Estimated by a model fitted to DFT

Compound & Space group & Case & Theory & Result \\
\hline
α-quartz SiO2 & - & one B atom in place of a host Si atom and a single Si vacancy on neighbouring sites & ML-estimated HSE06 & binding energy with the Fermi level at mid-gap 0.84 eV \\
β-Ga2O3 & - & Be at a site normally held by Ga as a nearest neighbour of Sr on the Ga sublattice & estimated HSE06 & defect-pair binding energy for Be_Ga(0) + Sr_Ga(-1) → Be_Ga–Sr_Ga(-1) 0.68 eV \\
β-Si3N4 & - & K on the Si site beside an Al_Si substitution & ML-estimated HSE06 & stabilization energy of the pair in Al_Si(-1) + K_Si(-2) → Al_Si–K_Si(-3) -0.64 eV \\
diamond-cubic Ge & Fd-3m & C on Ge's site next to interstitial vanadium (V, which isn't a vacancy) & ML-predicted HSE06 hybrid DFT & association energy for C_{Ge}^× + vanadium_{i}^•• → (C_{Ge}–vanadium_{i})^•• (positive means attraction) 0.14 eV \\
rhombohedral LaAlO3 & R-3c & Na on Al's site next to W on La's site & estimated HSE06 & energy released by the reaction Na_Al(0) + W_La(+3) → Na_Al–W_La(+3) 0.68 eV \\
zinc-blende GaSb & - & nearest-neighbour pair of an extra F atom between lattice sites and interstitial H & surrogate HSE06 & pair binding energy for a Fermi level at mid-gap 0.68 eV \\
wurtzite ZnO & P63mc & first-neighbour pair formed by the H interstitial and Zn at an interstitial site & ML-predicted HSE06 & binding energy (positive if they attract) (H_i(+1) + Zn_i(+2) + 2 e⁻ → H_i–Zn_i(+1)) -0.23 eV \\
alpha-quartz GeO2 & - & complex of Ta substituting for Ge and a Ni_i interstitial & ML-HSE06 & binding energy associated with Ta_Ge(0) + Ni_i(0) → Ta_Ge–Ni_i(0) 0.37 eV \\
wurtzite BeO & P63mc & B_Be substitutional defect and substitutional Zr on the Be site side by side & estimated HSE06 & charge-conserving binding energy for B_Be(+1) + Zr_Be(+2) → B_Be–Zr_Be(+3) -1.07 eV \\
sapphire (Al2O3) & - & Hf_Al-Cl_i pair & estimated HSE06 & binding energy of the complex formed via Hf_Al(0) + Cl_i(-1) → Hf_Al–Cl_i(-1) 1.2 eV \\
bulk 2H-MoS2 & - & Ta_Mo substitution paired with a Zr atom occupying a Mo site & ML-HSE06 & defect-pair binding energy for Ta_Mo(-1) + Zr_Mo(-2) + 2 h⁺ → Ta_Mo–Zr_Mo(-1) -0.16 eV \\
zinc-blende SiC & - & Al_Si-N_C pair & ML-HSE06 & binding energy (positive if they attract) (Al_Si(-1) + N_C(+1) → Al_Si–N_C(0)) 0.95 eV \\
wurtzite AlN & - & one Ni atom in place of a host Al atom and interstitial Na on neighbouring sites & ML-predicted HSE06 & binding energy (Fermi level at the valence band's top) -0.12 eV \\
wurtzite GaN & P63mc & Cl on N's site next to S on N's site & surrogate HSE06 & binding energy (positive if they attract) (Cl_N(+2) + S_N(+1) → Cl_N–S_N(+3)) -0.86 eV \\
2H-WSe2 & P63/mmc & Sr substituting for W and K substituting for W side by side & surrogate HSE06 & pair binding energy at total charge -3 1.25 eV \\
monoclinic ZrO2 & P21/c & complex of B in place of one Zr atom and an extra, interstitial Co atom & ML-predicted HSE06 & binding energy for B_Zr(-2) + Co_i(-1) → B_Zr–Co_i(-3) 1.53 eV \\
HfZrO4 & Pc & Ga on Hf's site next to interstitial H, an ordered alloy & surrogate HSE06 & complex binding energy, Ga_Hf(0) + H_i(+1) → Ga_Hf–H_i(+1) 0.31 eV \\
zinc-blende GaAs & - & Ag atom occupying a Ga site next to a Ga interstitial & ML-HSE06 & binding energy (Fermi level at mid-gap) 1.71 eV \\
cubic BAs & F-43m & Y substituting for B and a single C atom replacing As on neighbouring sites & surrogate HSE06 & binding energy (positive if they attract) (Fermi level at mid-gap) 0.87 eV \\
bixbyite Sc2O3 & - & Sn at a site normally held by Sc and a single Ge atom replacing Sc on neighbouring sites & ML-estimated HSE06 & charge-neutral pair binding energy 1.95 eV \\
MgO & Fm-3m & nearest-neighbor pair of titanium in place of one magnesium atom and rhenium in place of one magnesium atom & estimated HSE06 & binding energy (positive if they attract) (Re_Mg(+3) + Ti_Mg(+2) → Re_Mg–Ti_Mg(+5)) -2.35 eV \\
baddeleyite-type HfO2 & - & Be on Hf's site next to W on Hf's site & ML-predicted HSE06 & binding energy (positive if they attract) (Be_Hf(-2) + W_Hf(0) → Be_Hf–W_Hf(-2)) 0.19 eV \\
rutile SnO2 & - & P_Sn substitution next to interstitial iron & ML-estimated HSE06 & charge-conserving binding energy for P_Sn(+1) + Fe_i(0) → P_Sn–Fe_i(+1) 0.59 eV \\
anatase TiO2 & - & Hf on Ti's site next to interstitial Cu & ML-estimated HSE06 & pair binding energy for a Fermi level at the host's own trapped hole's level 0 eV \\
cubic Y2O3 & Ia-3 & first-neighbour pair formed by the Mn_Y substitutional defect and a single La atom replacing Y & ML-HSE06 & binding energy for La_Y(0) + Mn_Y(0) → La_Y–Mn_Y(0) 0.28 eV \\
bixbyite In2O3 & Ia-3 & complex of the Ni interstitial and an extra Cl atom between lattice sites at nearest-neighbour separation & ML-predicted HSE06 & neutral complex dissociation energy 0.27 eV \\
c-silicon & - & substitutional antimony dopant next to a substitutional vanadium dopant & ML-predicted HSE06 & association energy (positive if bound) for (Sb_Si–vanadium_Si)^{1+} formed from Sb_Si^{1+} + vanadium_Si^{0} 0.29 eV \\
h-BN & P63/mmc & interstitial H with the Na_B substitutional defect as its nearest neighbour & estimated HSE06 & binding energy (positive if they attract) (Na_B(-1) + H_i(+1) → Na_B–H_i(0)) 3.82 eV \\
crystalline InGaZnO4, with Ga and Zn ordered in rows & - & Cd on In's site next to interstitial Fe & ML-HSE06 & equilibrium binding energy at mid-gap 1.17 eV \\
sinoite (Si2N2O) & - & B on Si's site next to La on Si's site & surrogate HSE06 & binding energy (positive if they attract) (B_Si(-1) + La_Si(0) → B_Si–La_Si(-1)) 1.07 eV \\
zinc-blende ZnTe & - & Cl on Te's site next to interstitial Fe & ML-estimated HSE06 & neutral complex dissociation energy 0.53 eV \\
zinc-blende InP & - & nearest-neighbor pair of W substituting for In and P replacing an In atom & surrogate HSE06 & binding energy (positive if they attract) (between neutral defects) 0.64 eV \\